ML-r²SCAN+rVV10 predicts that trigonal SmAl₃Br₁₂ (samarium aluminum bromide) (P3₁21) has a mean electron effective mass of 12.9 m_e. ML-r²SCAN+rVV10 gives bilayer SrAs2O4 (remark: this method failed a lab check) a work of separation of 0.298 J/m². ML-r²SCAN with HSE06 band edges gives magnesium substituting for indium in tetragonal Ba₃In₂O₆ (barium indium oxide) (I4/mmm) (at the allowed chemical potentials that minimize its formation energy) (remark: further charges may be stable) a formation energy with Fermi level in mid gap of 0.55 eV. ML-r²SCAN+rVV10 gives a-SiKBOxNy (Si:K:B = 76:12:12, O:N = 65:35) (remark: a learned potential made the glass) a formation energy of -2.15 eV/atom. ML-r²SCAN+rVV10 predicts that amorphous Si68B27W5 oxide (remark: a learned potential made the glass) has a Young's modulus of 49.2 GPa. ML-r2SCAN gives orthorhombic intermetallic Ga₄Al₅ (Cmmm) a plasma frequency of 9.91 eV. ML-r²SCAN+rVV10 gives Ca4ZnSe5 (R3m) a bulk modulus of 38.5 GPa. ML-r²SCAN with HSE06 band edges predicts that tantalum substituting for zinc in tetragonal strontium zinc oxide (P-4m2) (remark: further charges may be stable) has a transition level above valence band (0/-1) of 3.50 eV. ML-HSE06 on a learned potential's paths predicts that oxygen diffusion via vacancies in monoclinic SrPr₂Mg₃Ti₆O₁₉ (Pm) (ion charge: -2, path: the easiest) has a migration barrier of 0.61 eV. ML-r2SCAN predicts that the (110) surface plane of orthorhombic Mn₂PdB₄ (manganese palladium boride) (Imm2) has a surface energy of 1.66 J/m2. ML-r2SCAN predicts that orthorhombic La₃GaOS₅ (Pnma) has a mean electron effective mass of 0.56 m_e. ML-r²SCAN+U gives CaCrO(PO4) (C2/c) (remark: without LO-TO splitting) a highest zone-center phonon frequency of 1083 cm-1.